Surrogate-model predictions

When I4/mmm Bi2O2Te(112) on P63/mmc InGaO3(0001) is calculated with ML-predicted r²SCAN+rVV10, the ideal work of separation (W_sep) is 0.9 J/m^2. When hexagonal zirconium diboride (10-11) covered by cubic zirconium carbide (100) is calculated with ML-predicted r²SCAN+rVV10, the ideal work of separation (W_sep) is 2.7 J/m^2.